# Machine-learning estimates for real and hypothetical materials (not first-principles results)

Calculations on amorphous Al0.6Ti0.4O1.7 deposited on 4H-SiC with ML-r²SCAN with hybrid band edges (remark: a learned potential made the glass; this method failed a lab check) yield an electron injection barrier of 0.1 eV.
Calculations on amorphous Zn0.7Zr0.3O1.3 on GaN with ML-r²SCAN with hybrid band edges (remark: a learned potential made the glass; this method failed a lab check) yield an electron injection barrier of 0.3 eV.
With ML-r²SCAN with hybrid band edges, we obtain for amorphous Ti0.9Nb0.1O1.25N0.53 deposited on ML WSe2 (remark: a learned potential made the glass; this method failed a lab check) an electron injection barrier of -0.4 eV.
With ML-r²SCAN with hybrid band edges, we obtain for amorphous SixHf1−xO2 (x = 0.9) deposited on Si3Ge (remark: a learned potential made the glass; this method failed a lab check) an electron injection barrier of 3.3 eV.